Values estimated by a neural network.

ML-HSE06 run on SrB2Se4 (space group P21/c), boron vacancy (V_B) (remark: further charges may be stable) finished: acceptor ionization energy (0/-) = 0.7 eV
ML-r2SCAN+rVV10 with HSE06 band edges run on cubic BaF2(110)/tetragonal Ga2AsP(100) [zincblende (110)] heterostructure finished: hole barrier from BaF2 into Ga2AsP = -5.6 eV